Predictions of a model fitted to DFT for real and hypothetical materials (not calculations).

Task: estimate the ML-DFT-r2SCAN result for amorphous Ge0.29B0.29Te0.42 (remark: a learned potential made the glass).
Answer: static dielectric constant ε0 20

Q: What does ML-DFT-r2SCAN give for amorphous Hf0.6Si0.21Sr0.19O1.81 (remark: a learned potential made the glass)?
A: The static dielectric constant ε0 is 14.

Task: estimate the ML-DFT-r2SCAN result for amorphous Te–S (20 at.% Te and 80 at.% S) (remark: a learned potential made the glass).
Answer: static dielectric constant ε0 9

Q: What does ML-DFT-r2SCAN give for amorphous SiMgBCaOxNy (Si:Mg:B:Ca = 70:19:6:5, O:N = 77:23) (remark: a learned potential made the glass)?
A: The static dielectric constant ε0 is 6.5.

Q: What does ML-DFT-r2SCAN give for amorphous Hf0.53Zr0.25Ba0.22O1.78 (remark: a learned potential made the glass)?
A: The static dielectric constant ε0 is 18.

Q: What does ML-DFT-r2SCAN give for amorphous Ti0.61Bi0.31B0.08O1.805 (remark: a learned potential made the glass)?
A: The static dielectric constant ε0 is 29.

Task: estimate the ML-DFT-r2SCAN result for amorphous Zr0.42Te0.38Se0.2 (remark: a learned potential made the glass).
Answer: static dielectric constant ε0 21

Task: estimate the ML-DFT-r2SCAN result for amorphous Y67Al33 oxide (remark: a learned potential made the glass).
Answer: static dielectric constant ε0 15

Q: What does ML-DFT-r2SCAN give for amorphous Si–N (89 at.% Si and 11 at.% N, 2.577 g/cm3) (remark: a learned potential made the glass)?
A: The static dielectric constant ε0 is 18.

Task: estimate the ML-DFT-r2SCAN result for amorphous LaInOxNy (La:In = 63:37, O:N = 50:50) (remark: a learned potential made the glass).
Answer: static dielectric constant ε0 26

Q: What does ML-DFT-r2SCAN give for amorphous Ti53As32Ge15 oxide (remark: a learned potential made the glass)?
A: The static dielectric constant ε0 is 15.

Task: estimate the ML-DFT-r2SCAN result for amorphous Ta0.88Sr0.12O2.32 (remark: a learned potential made the glass).
Answer: static dielectric constant ε0 18

Q: What does ML-DFT-r2SCAN give for amorphous Hf65Ti33Zr2 oxide (remark: a learned potential made the glass)?
A: The static dielectric constant ε0 is 22.

Q: What does ML-DFT-r2SCAN give for amorphous Si0.97Na0.03O1.955 (remark: a learned potential made the glass)?
A: The static dielectric constant ε0 is 4.0.

Q: What does ML-DFT-r2SCAN give for amorphous Sr0.39Zr0.36Ta0.25O1.735 (remark: a learned potential made the glass)?
A: The static dielectric constant ε0 is 17.

Q: What does ML-DFT-r2SCAN give for amorphous Zn0.25Te0.4Se0.35 (remark: a learned potential made the glass)?
A: The static dielectric constant ε0 is 20.